Surrogate-model predictions

ML-predicted r²SCAN+rVV10 gives the SiSe2 (100)/BaMg2Bi2 (0001) interface a work per unit area to separate the interface into two free surfaces of 0.2 J/m2.
ML-predicted r²SCAN+rVV10 gives the NbP (101)/ScAl3 (110) interface a work per unit area to separate the interface into two free surfaces of 2.61 J/m2.
ML-predicted r²SCAN+rVV10 gives the PtGe (001)/MgS (100) interface (remark: this method failed a lab check: work of separation) a work per unit area to separate the interface into two free surfaces of 0.69 J/m2.
ML-predicted r²SCAN+rVV10 predicts that the V (100)/As2Te3 (001) interface (remark: this method failed a lab check: work of separation) has a work per unit area to separate the interface into two free surfaces of 3.51 J/m2.
ML-predicted r²SCAN+rVV10 gives Ir(001) on Mo-ended Mo3Si(001) (A15 structure) (remark: this method has passed no lab check, and failed one on pairs that react) a reversible work per unit area to separate the interface into two free surfaces of 5.46 J/m2.
ML-predicted r²SCAN+rVV10 predicts that Im-3m Li(110) on P63/mmc AgAlO2(10-10) (remark: this method failed a lab check: work of separation) has a work per unit area to separate the interface into two free surfaces of 1.87 J/m2.
ML-predicted r²SCAN+rVV10 gives the Zr5Te4 (100)/Cu2GeSe3 (010) interface (remark: this method failed a lab check: work of separation) a work per unit area to separate the interface into two free surfaces of 1.13 J/m2.
ML-predicted r²SCAN+rVV10 predicts that the RuSi (100)/BaNiO3 (11-20) interface has a work per unit area to separate the interface into two free surfaces of 1.84 J/m2.
ML-predicted r²SCAN+rVV10 gives the ZrRh3 (100)/TbN (100) interface (remark: this method failed a lab check: work of separation) a work per unit area to separate the interface into two free surfaces of 2.67 J/m2.
ML-predicted r²SCAN+rVV10 predicts that the HfSiO4 (101)/SrF2 (111) interface has a work per unit area to separate the interface into two free surfaces of 1 J/m2.
ML-predicted r²SCAN+rVV10 gives the TmAu (110)/LaNi2 (100) interface a work per unit area to separate the interface into two free surfaces of 2.46 J/m2.
ML-predicted r²SCAN+rVV10 gives TiAl (101) deposited on molybdenum disilicide-type MoSi2 (110) (remark: this method has passed no lab check, and failed one on pairs that react) a reversible work per unit area to separate the interface into two free surfaces of 3.54 J/m2.
ML-predicted r²SCAN+rVV10 predicts that the RuB2 (100)/Ta4AlC3 (0001) interface has a work per unit area to separate the interface into two free surfaces of 4.86 J/m2.
ML-predicted r²SCAN+rVV10 gives Im-3m Ta(100) on Fm-3m PbS(100) (remark: this method failed a lab check: work of separation) a work per unit area to separate the interface into two free surfaces of 2.91 J/m2.
ML-predicted r²SCAN+rVV10 gives the K2Te (111)/SnWO4 (010) interface a work per unit area to separate the interface into two free surfaces of 0.69 J/m2.
ML-predicted r²SCAN+rVV10 gives the PdHg (101)/Y2C (0001) interface a work per unit area to separate the interface into two free surfaces of 2.75 J/m2.